{"compound": "NaCuLuF6", "space_group": "P3, no. 143", "method": "ML-r²SCAN", "ε_elec from r2SCAN": 2.53}
{"compound": "Ca47VSn16O16", "space_group": "I4/mmm, no. 139", "method": "ML-r2SCANh", "electronic dielectric constant": 8.9}
{"compound": "EuFBr", "space_group": "Pnma, no. 62", "method": "ML-r2SCAN+rVV10 and HSE06", "electronic dielectric constant": 3.31}
{"compound": "In4V2O9", "space_group": "P-1, no. 2", "method": "ML-HSE06, on the structure from r2SCAN+U", "electronic dielectric constant": 4.61}
{"compound": "Cs2NiF5", "space_group": "P4/mmm, no. 123", "method": "ML-HSE06", "electronic dielectric constant": 2.24}
{"compound": "Cs2S2O3·H2O", "space_group": "C2/m, no. 12", "method": "ML-HSE06", "electronic dielectric constant": 2.58}
{"compound": "Zn2Zr3O8", "space_group": "P6_3mc, no. 186", "method": "ML-r2SCANh", "electronic dielectric constant": 4.07}
{"compound": "MgBr2", "space_group": "Fd-3m, no. 227", "method": "ML-PBE0", "electronic dielectric constant": 3.12}
{"compound": "BaLiP", "space_group": "P-6m2, no. 187", "method": "ML-HSE06", "electronic dielectric constant": 7.43}
{"compound": "Cs2RbZn3F9", "space_group": "Fddd", "method": "ML-r²SCAN", "electronic dielectric constant": 2.38}
{"compound": "K3AsS4", "space_group": "P-1, no. 2", "method": "ML-r2SCAN and r2SCAN+rVV10", "electronic dielectric constant": 3.53}
{"compound": "Gd6InGaO12", "space_group": "Cmc2_1, no. 36", "method": "ML-r²SCAN", "ε_elec from r2SCAN": 4.12}
{"compound": "LaY3(BO3)4", "space_group": "R32, no. 155", "method": "ML-r²SCAN", "electronic dielectric constant": 3.23}
{"compound": "SbAsTe2Se", "space_group": "R3m, no. 160", "method": "ML-r2SCAN and r2SCAN+rVV10", "electronic dielectric constant": 30.2}
{"compound": "RbH2PO4", "space_group": "P2_1, no. 4", "method": "ML-HSE06", "electronic dielectric constant": 2.19}
{"compound": "Pb7Ti3S20", "space_group": "Cmmm, no. 65", "method": "ML-r²SCAN", "electronic dielectric constant": 10.8}
{"compound": "Cs2BaV2BiF17", "space_group": "P212121", "method": "ML-HSE06", "electronic dielectric constant": 2.36}
{"compound": "KNbMo2Se6", "space_group": "P-62m", "method": "ML-r²SCAN", "electronic dielectric constant": 10.2}
{"compound": "Cs3TeO4Cl", "space_group": "P-43m, no. 215", "method": "ML-r²SCAN", "ε_elec from r2SCAN": 2.44}
{"compound": "HgGe7Te8", "space_group": "R3m", "method": "ML-r²SCAN", "electronic dielectric constant": 30.8}
{"compound": "Cs3K(SeO3)2", "space_group": "P-3m1", "method": "ML-r²SCAN", "electronic dielectric constant": 2.67}
{"compound": "RaY2Se4", "space_group": "I-42d", "method": "ML-HSE06", "electronic dielectric constant": 7.07}
{"compound": "C6H12Cl2GeSe2", "space_group": "Cmc21", "method": "ML-r²SCAN", "ε_elec from r2SCAN": 3.50}
{"compound": "Zr4NbN7", "space_group": "C2/m, no. 12", "method": "ML-HSE06", "electronic dielectric constant": 10.0}